Surrogate-model predictions

{"formula": "P6/mmm AlB2(10-11) on Pnnm FeAs2(010)", "xc": "estimated r²SCAN+rVV10", "remark": "this method failed a lab check: work of separation", "W_sep [J/m^2]": 1.45}
{"formula": "cubic Rb2O(111)/cubic BaSnO3(100) interface", "xc": "estimated r²SCAN+rVV10", "W_sep [J/m^2]": 1.24}
{"formula": "cubic TaC(100)/cubic LaCd(110) interface", "xc": "estimated r²SCAN+rVV10", "W_sep [J/m^2]": 1.86}
{"formula": "Y(0001) on a MnP-structured NiSi(111) substrate", "xc": "estimated r²SCAN+rVV10", "remark": "this method has passed no lab check, and failed one on pairs that react", "W_sep [J/m^2]": 3.42}
{"formula": "hexagonal Pd2Si(0001)/monoclinic MoO2(100) interface", "xc": "estimated r²SCAN+rVV10", "W_sep [J/m^2]": 1.56}
{"formula": "F-43m ZnTe(111)B on P63/mmc BN(0001)", "xc": "estimated r²SCAN+rVV10", "W_sep [J/m^2]": 0.26}
{"formula": "β-ZrMo2O8(001)/tetragonal SnO(001) interface", "xc": "estimated r²SCAN+rVV10", "W_sep [J/m^2]": 0.38}
{"formula": "AlB2-type YSi2(10-11)/tetragonal MoO2(101) interface", "xc": "estimated r²SCAN+rVV10", "W_sep [J/m^2]": 1.71}
{"formula": "fcc Cu(111)/tetragonal MoO2(001) interface", "xc": "estimated r²SCAN+rVV10", "W_sep [J/m^2]": 1.65}
{"formula": "CsCl-type SmRh(100)/TiSi2(010) (Cmcm) interface", "xc": "estimated r²SCAN+rVV10", "W_sep [J/m^2]": 5.24}
{"formula": "cubic LaRh2(100)/orthorhombic InS(100) interface", "xc": "estimated r²SCAN+rVV10", "remark": "this method failed a lab check: work of separation", "W_sep [J/m^2]": 2.2}
{"formula": "cubic Nb3Sn(100)/bcc Cs(110) interface", "xc": "estimated r²SCAN+rVV10", "W_sep [J/m^2]": 0.99}
{"formula": "cubic Yb(110)/orthorhombic CaTiO3(010) interface", "xc": "estimated r²SCAN+rVV10", "remark": "this method failed a lab check: work of separation", "W_sep [J/m^2]": 2.2}
{"formula": "tetragonal Ta2B(101)/orthorhombic LaGaO3(100) interface", "xc": "estimated r²SCAN+rVV10", "remark": "this method failed a lab check: work of separation", "W_sep [J/m^2]": 3.02}
{"formula": "Ca(111) on a Ta-terminated TaN(10−11) (tungsten carbide type) substrate", "xc": "estimated r²SCAN+rVV10", "remark": "this method has passed no lab check, and failed one on pairs that react", "W_sep [J/m^2]": 2.28}
{"formula": "Immm V3B4(001) on P63/mmc Ru(0001)", "xc": "estimated r²SCAN+rVV10", "W_sep [J/m^2]": 5.23}
{"formula": "P63/mmc Nd(0001) on I41md NbP(101)", "xc": "estimated r²SCAN+rVV10", "W_sep [J/m^2]": 3.42}
{"formula": "tetragonal Ba2CaWO6(101)/hexagonal LiO(10-10) interface", "xc": "estimated r²SCAN+rVV10", "W_sep [J/m^2]": 1.15}
{"formula": "hexagonal Cd(10-11)/stannite Ag2ZnSnS4(001) interface", "xc": "estimated r²SCAN+rVV10", "remark": "this method failed a lab check: work of separation", "W_sep [J/m^2]": 0.93}
{"formula": "rhombohedral SrNiF6(11-20)/rhombohedral LiRhO2(10-14) interface", "xc": "estimated r²SCAN+rVV10", "W_sep [J/m^2]": 1.81}
{"formula": "RuAl(110) on GeO2(101) (rutile structure)", "xc": "estimated r²SCAN+rVV10", "remark": "this method failed a lab check: a work of adhesion's change between two substrates", "W_sep [J/m^2]": 2.85}
{"formula": "rhombohedral As(0001)/cubic SiC2N4(110) interface", "xc": "estimated r²SCAN+rVV10", "remark": "this method failed a lab check: work of separation", "W_sep [J/m^2]": 0.21}
{"formula": "RuAl(110) on Bi2O3(−101) (bismite structure)", "xc": "estimated r²SCAN+rVV10", "remark": "this method failed a lab check: a work of adhesion's change between two substrates", "W_sep [J/m^2]": 1.51}
{"formula": "Ibam V6Si5(110) on Im-3m Li(111)", "xc": "estimated r²SCAN+rVV10", "W_sep [J/m^2]": 2.14}
{"formula": "monoclinic Ni3Sn4(001)/cubic NiAl(110) interface", "xc": "estimated r²SCAN+rVV10", "W_sep [J/m^2]": 2.2}
{"formula": "Pm-3n Nb3Sn(111) on Fm-3m Cs2PtCl6(111)", "xc": "estimated r²SCAN+rVV10", "remark": "this method failed a lab check: work of separation", "W_sep [J/m^2]": 1.47}
{"formula": "δ-Ni2Si(100)/fcc Ac(100) interface", "xc": "estimated r²SCAN+rVV10", "W_sep [J/m^2]": 3.04}
{"formula": "P63/mmc MoTe2(0001) on R-3m RbLuSe2(10-14)", "xc": "estimated r²SCAN+rVV10", "W_sep [J/m^2]": 0.34}
{"formula": "P-4m2 InGaAs2(100) [zincblende (110)] on I4/mcm CsN3(110)", "xc": "estimated r²SCAN+rVV10", "W_sep [J/m^2]": 0.18}
{"formula": "cubic CsF(100)/tetragonal BaCu2O2(001) interface", "xc": "estimated r²SCAN+rVV10", "W_sep [J/m^2]": 0.75}
{"formula": "I-42d AgAlS2(101) on Pnma LaInO3(001)", "xc": "estimated r²SCAN+rVV10", "W_sep [J/m^2]": 1.72}
{"formula": "zinc-blende ZnTe(110)/rhombohedral GeSb2Te4(0001) interface", "xc": "estimated r²SCAN+rVV10", "W_sep [J/m^2]": 0.2}